hexagonal cadmium telluride (P63mc, No. 186), interstitial Cd (Cd(i)); an ML model of the study of a defect (r2SCAN, against HSE06's band edges) (remark: further charges may be stable); mid-gap defect formation energy in the most favourable chemical-potential limit 1.10 eV
hexagonal La5Sn3Te (P63/mcm, No. 193); ML-r2SCAN; ωp 1.30 eV
monoclinic Ba8Ag2P (C2/m, No. 12); ML-HSE06; estimated Eg 0.00 eV
cubic CaTi14Ga2SbPt (P213, No. 198); ML-PBEsol+SOC; electrical resistivity at 300 K 171 micro-ohm cm
orthorhombic Bi3TmS6 (P21212, No. 18); ML-r2SCAN; high-frequency dielectric constant ε∞ 10.2
hexagonal Ag2I3O8(IO3) (P63, No. 173); ML-r2SCAN; estimated Eg 2.75 eV
Au(110)–ML GeSe interface; ML-r2SCAN+rVV10; unrelaxed separation energy per unit area 1.11 J/m²
CsAuH3 (I4/mmm), (100) surface; ML-r2SCAN+rVV10; IP 5.04 eV
ZrN(100)–ML PtSe2 interface; ML-r2SCAN+rVV10 with HSE06 band edges (remark: this method failed a lab check); n-type barrier height 0.67 eV
bcc chromium, dilute Zn dopant; ML-r2SCAN; impurity solution energy relative to its pure element 0.48 eV
Co on Ge(111); ML-r2SCAN with HSE06 band edges (remark: this method failed a lab check); n-type barrier height 0.62 eV
tetragonal yttrium tantalate (I41/a, No. 88); ML-r2SCAN; low-frequency dielectric constant 19.4
monoclinic Dy2MgSiO6 (P21/c, No. 14), at 300 K; ML-r2SCAN; κL (isotopically pure) 7.5 W/m·K
monoclinic Al2Ge2O7 (C2/c, No. 15); ML-r2SCAN, quasi-harmonic to first order; average linear CTE at room temperature (r2SCAN) 2.4 ×10⁻⁶ K⁻¹
triclinic Cs2PdSn5S12 (P1, No. 1); ML-r2SCAN; modulus of elasticity in shear 7.9 GPa
hexagonal rhodium (P63/mmc, No. 194), Rh hopping between interstitial positions, path: the easiest; ML-r2SCAN on a learned potential's paths; migration barrier 0.44 eV
amorphous (SiO2)0.658(Al2O3)0.235(B2O3)0.107; ML-r2SCAN+rVV10 (remark: a learned potential made the glass); mass density 2.35 g/cc
CdMgSe (Cd content 12.5%)/GaAsSb (Sb content 81.25%) grown on GaAs(001); ML-HSE06+SOC (remark: this method failed a lab check); VBM of Cd0.125Mg0.875Se relative to GaAs0.1875Sb0.8125 -2.40 eV
tetragonal Mg3Cu2In (P4/mmm, No. 123); ML-r2SCAN; bulk modulus B0 61 GPa
Ca3LaAl3FeO12 (Cmmm); ML-r2SCAN; ωp 1.51 eV
InAlSb (In content 18.75%)/InAlAs (In content 81.25%) grown on InP(001); ML-HSE06+SOC (remark: this method failed a lab check); VBM of In0.1875Al0.8125Sb relative to In0.8125Al0.1875As 0.63 eV
W5Si3 on Ga2AsP(110); ML-r2SCAN; interface energy 1.54 J/m²
orthorhombic HfRh (Pmma, No. 51); ML-r2SCAN; E_form -0.89 eV per atom
Tl on c-BN(110); ML-r2SCAN with HSE06 band edges (remark: this method failed a lab check); n-type barrier height 1.77 eV
amorphous Ge9Si11Te80; an ML model of a learned potential; mass density 5.11 g/cc
orthorhombic Ge2WO7 (Cmc21, No. 36); ML-r2SCAN+rVV10; modulus of elasticity in shear 51 GPa
GeCl2 (2L); ML-r2SCAN+rVV10 (remark: this method failed a lab check); reversible work of separation per unit interface area 0.208 J/m²
amorphous (Al2O3)0.389(ZrO2)0.333(HfO2)0.278; ML-r2SCAN+rVV10 (remark: a learned potential made the glass); formation energy E_f -3.45 eV per atom
orthorhombic ruthenium diphosphide (Pnnm, No. 58), (110) surface plane, from the bulk band edges; ML-HSE06; IP 6.02 eV
PtTe–ML MoSi2N4 interface; ML-r2SCAN+rVV10 with HSE06 band edges (remark: this method failed a lab check); n-type barrier height 1.08 eV
amorphous (SiO2)0.75(MgO)0.25; an ML model of a learned potential; mass density 2.34 g/cc
YNiAl4 (Cmcm), (041) surface; ML-RPBE; ΔE_O (RPBE) -2.09 eV